Estimates, from a fitted model

# ML-estimated band gap [electron volts]; ML-estimated formation enthalpy [eV/atom]; ML-estimated hardness [HV]; ML-estimated Young's modulus [GPa]; ML-estimated thermal conductivity [W m⁻¹ K⁻¹]
Bi₁.₉₉Ca₀.₀₁Se₃ | 0.32 -0.30 130 48.9 1.21
C₀.₈Si₀.₂ | 3.5 -0.03 4840 615 402
Al₀.₉₇B₀.₀₃N | 6.0 -1.6 1902 326 37.2
Ga4.56Rh1.44Te10Pb | 0.71 -0.44 208 47.2 0.92
NaPbAsS₄ [Pnma] | 2.0 -0.51 81 27.9 0.81
ScAgTeSe | 0.9 -1.1 156 59 0.91
Zn₂Ca₂O₃ | 3.2 -2.3 522 122 3.10
Y₃VGaS₇ | 1.6 -1.8 490 90 1.29